Surrogate-model predictions

Rh(111)/Bi$_{2}$O$_{3}$(−101) interface; estimated r2SCAN+rVV10 (remark: this method failed a lab check: a work of adhesion's change between two substrates); work of separation: 1.2 J/m²
Cu$_{3}$Al(001)/tetragonal MoO$_{2}$(101) junction; estimated r2SCAN+rVV10; work of separation: 2.1 J/m²
LaGaO$_{3}$(001)/CsBr(110) junction; estimated r2SCAN+rVV10; work of separation: 0.5 J/m²
CrB(021)/HfIr$_{3}$(110) junction; estimated r2SCAN+rVV10; work of separation: 6.9 J/m²
Cd(0001)/CeO$_{2}$(111) interface; estimated r2SCAN+rVV10 (remark: this method failed a lab check: a work of adhesion's change between two substrates); work of separation: 0.8 J/m²
Bi(0001)/Ag$_{3}$Sn(001) junction; estimated r2SCAN+rVV10; work of separation: 0.7 J/m²
NiAs(10-11)/CuAlS$_{2}$(101) junction; estimated r2SCAN+rVV10 (remark: this method failed a lab check: work of separation); work of separation: 1.2 J/m²
Ga(010) on B2O3(01−11) (trigonal boria structure); estimated r2SCAN+rVV10 (remark: this method failed a lab check: a work of adhesion's change between two substrates); work of separation: 0.2 J/m²
PtSi(100)/SrCaSn(100) junction; estimated r2SCAN+rVV10 (remark: this method failed a lab check: work of separation); work of separation: 1.9 J/m²
Nd$_{2}$O$_{3}$(01-11)/ZnP$_{2}$(001) junction; estimated r2SCAN+rVV10; work of separation: 0.8 J/m²
Sr(001)/polar orthorhombic hafnia-type HfO$_{2}$(210) interface; estimated r2SCAN+rVV10 (remark: this method failed a lab check: a work of adhesion's change between two substrates); work of separation: 1.4 J/m²
RbBr(100)/AgYTe$_{2}$(001) junction; estimated r2SCAN+rVV10; work of separation: 0.4 J/m²
YRh$_{2}$(111)/bcc W(111) junction; estimated r2SCAN+rVV10; work of separation: 4.2 J/m²
Im-3m Ta(110) on P63/mmc GaS(0001); estimated r2SCAN+rVV10 (remark: this method failed a lab check: work of separation); work of separation: 2 J/m²
InS(010)/Cu$_{2}$HgSiS$_{4}$(010) junction; estimated r2SCAN+rVV10; work of separation: 0.4 J/m²
Ag$_{2}$SeO$_{4}$(001)/SiC(111)B (F-43m) junction; estimated r2SCAN+rVV10; work of separation: 4.2 J/m²